Neural-network predictions

[ML-r2SCAN+rVV10] melt-quenched amorphous Nb0.82Ga0.18Ox (remark: a learned potential made the glass): mass density = 4.23 g/cm^3
[ML-r2SCAN+rVV10] melt-quenched amorphous zirconium yttrium oxynitride (Zr0.59Y0.41O0.824N0.647) (remark: a learned potential made the glass): mass density = 5.32 g/cm^3
[ML-r2SCAN+rVV10] melt-quenched amorphous Te0.61As0.22Se0.17 (remark: a learned potential made the glass): mass density = 5.34 g/cm^3
[ML-r2SCAN+rVV10] melt-quenched amorphous In0.6Mg0.4O1.3 (remark: a learned potential made the glass): mass density = 5.68 g/cm^3